| Formula | Symmetry | Functional | Long-wavelength Δn |
|---|---|---|---|
| palladium scandium oxide (PdSc3O6) | R-3, No. 148 | ML-r²SCAN shifted to the HSE06 gap | 0.059 |
| Cs3Co2F7 | C2 | ML-r²SCAN+U shifted to the HSE06 gap | 0.0049 |
| Cs3RbAs4O12 | P-4, No. 81 | ML-r²SCAN shifted to the HSE06 gap | 0.0139 |
| H21C14NO3 | Pbcm | ML-r²SCAN+rVV10 shifted to the HSE06 gap | 0.165 |